# Output of a DFT surrogate for known or invented materials (not simulated directly)

According to ML-DFT-r2SCAN, monoclinic Cr2Pt6GaGe (#5) has a visible transmittance T_vis at a film thickness of 10 nm of 17 %.
According to ML-r2SCAN+rVV10 shifted to the HSE06 gap, monoclinic KAgYBr5 (#15) has an Abbe number (ν_d) of 27.